Surrogate-model predictions

{"compound": "I4/mmm WSi2(001)/I-42m Cu2ZnGeS4(001)", "method": "ML-predicted r2SCAN+rVV10", "remark": "this method failed a lab check: work of separation", "ideal work of separation [J/m^2]": 1.41}
{"compound": "P63/mmc Cr2AlC(0001)/I41/amd BaCu2O2(100)", "method": "ML-predicted r2SCAN+rVV10", "remark": "this method failed a lab check: work of separation", "ideal work of separation [J/m^2]": 1.87}
{"compound": "C2/c Bi2Se3O10(100)/Fd-3m Si(100)", "method": "ML-predicted r2SCAN+rVV10", "ideal work of separation [J/m^2]": 2.46}
{"compound": "P4/mmm TiAl(110)/Fm-3m BaTe(100)", "method": "ML-predicted r2SCAN+rVV10", "remark": "this method failed a lab check: work of separation", "ideal work of separation [J/m^2]": 0.75}
{"compound": "Cmcm YSi(001) on Pn-3m Cu2O(111)", "method": "ML-predicted r2SCAN+rVV10", "remark": "this method failed a lab check: work of separation", "ideal work of separation [J/m^2]": 2.37}
{"compound": "P-6m2 MoP(10-11)/Imm2 Cu2SnTe3(010)", "method": "ML-predicted r2SCAN+rVV10", "ideal work of separation [J/m^2]": 1.75}
{"compound": "Fd-3m Ti2C(100) on I4/mmm TiH2(101)", "method": "ML-predicted r2SCAN+rVV10", "ideal work of separation [J/m^2]": 2.62}
{"compound": "Pnma CoB(210)/I4/mcm Ta2Si(211)", "method": "ML-predicted r2SCAN+rVV10", "ideal work of separation [J/m^2]": 4.29}
{"compound": "I-42d CuGaS2(103)/Fd-3m Si(110)", "method": "ML-predicted r2SCAN+rVV10", "ideal work of separation [J/m^2]": 1.96}
{"compound": "C2/m NbSb2(10-1)/Pnma BaI2(101)", "method": "ML-predicted r2SCAN+rVV10", "remark": "this method failed a lab check: work of separation", "ideal work of separation [J/m^2]": 0.32}
{"compound": "Pm-3n Nb3Pt(100) on P63/m Nb3Se4(11-20)", "method": "ML-predicted r2SCAN+rVV10", "ideal work of separation [J/m^2]": 2.02}
{"compound": "P63/m Nb3S4(10-10)/Pm-3m SmRh(100)", "method": "ML-predicted r2SCAN+rVV10", "ideal work of separation [J/m^2]": 2.45}